Properties predicted by machine learning for known or invented materials:

When ZnV₄S₈ [#216] is calculated with ML-DFT-r2SCAN, the interband contribution to ε2 at 1.25 eV is 5.70.
We ran ML-DFT-r2SCAN on Sc₄PdAuGa₂ [#166] and found that its interband contribution to ε2 at 1.25 eV is 11.2.